{"formula": "Ti10Hg2PbB16", "sg": "P3m1", "xc": "ML-r2SCAN", "Drude plasma frequency [eV]": 3.01}
{"formula": "bilayer BaCNICl(H2O)", "xc": "ML-r2SCAN+rVV10", "remark": "this method failed a lab check", "work of adhesion [J/m^2]": 0.472}
{"formula": "Ca5Ge3", "sg": "P6_3/mcm", "case": "neutral germanium vacancy (VGe), Ge-rich", "xc": "ML-r2SCAN", "E_f [eV]": 1.61}
{"formula": "SrZrO3/Pb0.5Sr0.5ZrO3 interface, coherently strained to (001)-oriented BiInO3", "xc": "an ML model of a dielectric-dependent hybrid with spin–orbit coupling", "remark": "this method failed a lab check", "valence band offset of SrZrO3 with respect to Sr0.5Pb0.5ZrO3 [eV]": -1.27}
{"formula": "Ga0.875In0.125P/In0.625Al0.375As0.125P0.875 interface, coherently strained to (001)-oriented GaP", "xc": "ML-HSE06 with spin–orbit coupling", "remark": "this method failed a lab check", "conduction band offset of In0.625Al0.375As0.125P0.875 with respect to In0.125Ga0.875P [eV]": -0.34}
{"formula": "amorphous Nb0.9Al0.1O2.4/WSe2 monolayer gate stack", "xc": "ML-r2SCAN with hybrid band edges", "remark": "a learned potential made the glass; this method failed a lab check", "conduction band offset (CBO, barrier for electrons) [eV]": -0.45}
{"formula": "BaGa2GeSe6", "sg": "P1", "xc": "ML-r2SCAN+rVV10", "predicted VBM–CBM gap [eV]": 2.23}
{"formula": "HfO2-SiO2-Ga2O3 glass (33.8 mol% SiO2 and 2.6 mol% Ga2O3, balance HfO2)", "xc": "ML-r2SCAN+rVV10", "remark": "a learned potential made the glass", "formation energy E_f [eV atom⁻¹]": -3.37}
{"formula": "Ca2LaRh12", "sg": "C2", "xc": "ML-r2SCAN", "bulk modulus B [GPa]": 169}
{"formula": "YIn/InAlAs2(110) Schottky contact", "xc": "ML-r2SCAN", "interface energy E_int [J/m^2]": -0.63}
{"formula": "β-AlGaO3/β-In0.5Al0.5GaO3 interface, coherently strained to (010)-oriented β-In0.25Ga1.75O3", "xc": "an ML model of a dielectric-dependent hybrid with spin–orbit coupling", "remark": "this method failed a lab check", "conduction band offset of β-Al0.5In0.5GaO3 with respect to β-AlGaO3 [eV]": -1.06}
{"formula": "Cu5Co13O24", "sg": "C2", "xc": "ML-r2SCAN+U", "m_e* [m₀]": 8.6}
{"formula": "Sr3Pb9Br16Cl8", "sg": "C2/c", "xc": "ML-r2SCAN+rVV10", "m_e* [m₀]": 0.84}
{"formula": "Sn3Pd4", "sg": "R-3", "xc": "ML-r2SCAN", "Drude plasma frequency [eV]": 4.41}
{"formula": "β-Al1.5In0.25Ga0.25O3/β-In0.25Al0.75GaO3 interface, coherently strained to (001)-oriented β-Ga2O3", "xc": "an ML model of a dielectric-dependent hybrid with spin–orbit coupling", "remark": "this method failed a lab check", "conduction band offset of β-Al0.75In0.25GaO3 with respect to β-Al1.5In0.25Ga0.25O3 [eV]": -0.43}
{"formula": "GeSe(001) covered by SrGeO3(11-1), lattice match 2", "xc": "ML-r2SCAN+rVV10 with HSE06 band edges", "valence band offset of SrGeO3 with respect to GeSe [eV]": -3.56}